- GaAs₀.₁₂₅Sb₀.₈₇₅–AlAs₀.₂₅Sb₀.₇₅ heterointerface on InP(110): ML-HSE06+SOC (remark: this method failed a lab check) valence band offset of GaAs₀.₁₂₅Sb₀.₈₇₅ with respect to AlAs₀.₂₅Sb₀.₇₅ 0.56 eV
- GaAs–AlSb₀.₆₂₅P₀.₃₇₅ heterointerface on GaAs(001): ML-HSE06+SOC (remark: this method failed a lab check) valence band offset of GaAs with respect to AlSb₀.₆₂₅P₀.₃₇₅ -0.20 eV
- GaP–GaAs heterointerface on InP(001): ML-HSE06+SOC (remark: this method failed a lab check) valence band offset of GaP with respect to GaAs -0.21 eV
- Zn₀.₈₇₅Mg₀.₁₂₅S₀.₂₅Te₀.₇₅–Zn₀.₃₁₂₅Cd₀.₆₈₇₅Se₀.₈₇₅Te₀.₁₂₅ heterointerface on InP(001): ML-HSE06+SOC (remark: this method failed a lab check) valence band offset of Zn₀.₈₇₅Mg₀.₁₂₅S₀.₂₅Te₀.₇₅ with respect to Zn₀.₃₁₂₅Cd₀.₆₈₇₅Se₀.₈₇₅Te₀.₁₂₅ 0.41 eV
- In₀.₀₆₂₅Al₀.₁₂₅Ga₀.₈₁₂₅N–In₀.₀₆₂₅Al₀.₉₃₇₅N heterointerface on GaN(0001): ML-HSE06+SOC (remark: this method failed a lab check) valence band offset of In₀.₀₆₂₅Al₀.₁₂₅Ga₀.₈₁₂₅N with respect to In₀.₀₆₂₅Al₀.₉₃₇₅N 0.51 eV
- In₀.₅₆₂₅Ga₀.₄₃₇₅As–In₀.₈₇₅Al₀.₁₂₅As₀.₃₇₅P₀.₆₂₅ heterointerface on InP(001): ML-HSE06+SOC (remark: this method failed a lab check) valence band offset of In₀.₅₆₂₅Ga₀.₄₃₇₅As with respect to In₀.₈₇₅Al₀.₁₂₅As₀.₃₇₅P₀.₆₂₅ 0.31 eV
- AlAs0.75Sb0.25/Cd0.3125Mg0.6875S0.4375Se0.5625 on InP(001): ML-HSE06+SOC (remark: this method failed a lab check) valence band offset of AlAs₀.₇₅Sb₀.₂₅ with respect to Cd₀.₃₁₂₅Mg₀.₆₈₇₅S₀.₄₃₇₅Se₀.₅₆₂₅ 1.69 eV
- Al₀.₁₂₅Ga₀.₈₇₅As–MgS₀.₈₇₅Te₀.₁₂₅ heterointerface on GaAs(001): ML-HSE06+SOC (remark: this method failed a lab check) valence band offset of Al₀.₁₂₅Ga₀.₈₇₅As with respect to MgS₀.₈₇₅Te₀.₁₂₅ 1.55 eV
- In₀.₃₇₅Ga₀.₆₂₅As₀.₁₂₅Sb₀.₈₇₅–In₀.₈₁₂₅Al₀.₁₈₇₅As₀.₈₇₅P₀.₁₂₅ heterointerface on GaSb(001): ML-HSE06+SOC (remark: this method failed a lab check) valence band offset of In₀.₃₇₅Ga₀.₆₂₅As₀.₁₂₅Sb₀.₈₇₅ with respect to In₀.₈₁₂₅Al₀.₁₈₇₅As₀.₈₇₅P₀.₁₂₅ 0.68 eV
- In₀.₆₈₇₅Al₀.₃₁₂₅As₀.₃₇₅Sb₀.₆₂₅–MgTe heterointerface on CdSe(001): ML-HSE06+SOC (remark: this method failed a lab check) valence band offset of In₀.₆₈₇₅Al₀.₃₁₂₅As₀.₃₇₅Sb₀.₆₂₅ with respect to MgTe 1.20 eV
- Si₀.₁₅₆₂₅Ge₀.₈₄₃₇₅–Si₀.₈₁₂₅Ge₀.₀₉₃₇₅Sn₀.₀₉₃₇₅ heterointerface on Si₀.₀₆₂₅Ge₀.₉₃₇₅(001): ML-HSE06+SOC (remark: this method failed a lab check) valence band offset of Si₀.₁₅₆₂₅Ge₀.₈₄₃₇₅ with respect to Si₀.₈₁₂₅Ge₀.₀₉₃₇₅Sn₀.₀₉₃₇₅ 0.29 eV
- GaAs₀.₈₇₅Sb₀.₁₂₅–GaSb heterointerface on GaP(001): ML-HSE06+SOC (remark: this method failed a lab check) valence band offset of GaAs₀.₈₇₅Sb₀.₁₂₅ with respect to GaSb -0.94 eV
- GaP–Si₀.₁₂₅Ge₀.₈₇₅ heterointerface on GaAs(001): ML-HSE06+SOC (remark: this method failed a lab check) valence band offset of GaP with respect to Si₀.₁₂₅Ge₀.₈₇₅ -0.73 eV
- In₀.₁₈₇₅Al₀.₁₂₅Ga₀.₆₈₇₅As–Ge₀.₉₃₇₅Sn₀.₀₆₂₅ heterointerface on Si(001): ML-HSE06+SOC (remark: this method failed a lab check) valence band offset of In₀.₁₈₇₅Al₀.₁₂₅Ga₀.₆₈₇₅As with respect to Ge₀.₉₃₇₅Sn₀.₀₆₂₅ -0.73 eV
- InAs₀.₃₇₅P₀.₆₂₅–Hg₀.₃₁₂₅Cd₀.₆₈₇₅Se heterointerface on GaAs(001): ML-HSE06+SOC (remark: this method failed a lab check) valence band offset of InAs₀.₃₇₅P₀.₆₂₅ with respect to Hg₀.₃₁₂₅Cd₀.₆₈₇₅Se 0.26 eV
- In₀.₁₂₅Ga₀.₈₇₅As–Hg₀.₃₁₂₅Zn₀.₆₈₇₅S₀.₅Se₀.₁₂₅Te₀.₃₇₅ heterointerface on AlAs₀.₆₈₇₅Sb₀.₃₁₂₅(001): ML-HSE06+SOC (remark: this method failed a lab check) valence band offset of In₀.₁₂₅Ga₀.₈₇₅As with respect to Hg₀.₃₁₂₅Zn₀.₆₈₇₅S₀.₅Se₀.₁₂₅Te₀.₃₇₅ 0.38 eV
- In₀.₀₆₂₅Ga₀.₉₃₇₅Sb–Cd₀.₄₃₇₅Mg₀.₅₆₂₅Se heterointerface on InP(001): ML-HSE06+SOC (remark: this method failed a lab check) valence band offset of In₀.₀₆₂₅Ga₀.₉₃₇₅Sb with respect to Cd₀.₄₃₇₅Mg₀.₅₆₂₅Se 2.15 eV
- GaSb–In₀.₂₅Al₀.₄₃₇₅Ga₀.₃₁₂₅As heterointerface on In₀.₇₅Ga₀.₂₅As(001): ML-HSE06+SOC (remark: this method failed a lab check) valence band offset of GaSb with respect to In₀.₂₅Al₀.₄₃₇₅Ga₀.₃₁₂₅As 0.81 eV
- Si–Si₀.₉₃₇₅Ge₀.₀₆₂₅ heterointerface on Si(001): ML-HSE06+SOC (remark: this method failed a lab check) valence band offset of Si with respect to Si₀.₉₃₇₅Ge₀.₀₆₂₅ -0.06 eV
- Al₀.₇₅Ga₀.₂₅As–Si₀.₂₅Ge₀.₆₈₇₅Sn₀.₀₆₂₅ heterointerface on Ge(110): ML-HSE06+SOC (remark: this method failed a lab check) valence band offset of Al₀.₇₅Ga₀.₂₅As with respect to Si₀.₂₅Ge₀.₆₈₇₅Sn₀.₀₆₂₅ -0.98 eV
- ZnSe–In₀.₆₈₇₅Ga₀.₃₁₂₅As₀.₃₁₂₅P₀.₆₈₇₅ heterointerface on GaAs(110): ML-HSE06+SOC (remark: this method failed a lab check) valence band offset of ZnSe with respect to In₀.₆₈₇₅Ga₀.₃₁₂₅As₀.₃₁₂₅P₀.₆₈₇₅ -0.81 eV
- In0.3125Al0.6875As/AlSb on GaSb(001): ML-HSE06+SOC (remark: this method failed a lab check) valence band offset of In₀.₃₁₂₅Al₀.₆₈₇₅As with respect to AlSb -0.34 eV
- In₀.₅Ga₀.₅As–AlAs heterointerface on InP(001): ML-HSE06+SOC (remark: this method failed a lab check) valence band offset of In₀.₅Ga₀.₅As with respect to AlAs 0.40 eV
- AlAs₀.₄₃₇₅P₀.₅₆₂₅–In₀.₃₁₂₅Ga₀.₆₈₇₅As₀.₁₂₅P₀.₈₁₂₅Sb₀.₀₆₂₅ heterointerface on GaAs(001): ML-HSE06+SOC (remark: this method failed a lab check) valence band offset of AlAs₀.₄₃₇₅P₀.₅₆₂₅ with respect to In₀.₃₁₂₅Ga₀.₆₈₇₅As₀.₁₂₅P₀.₈₁₂₅Sb₀.₀₆₂₅ -0.56 eV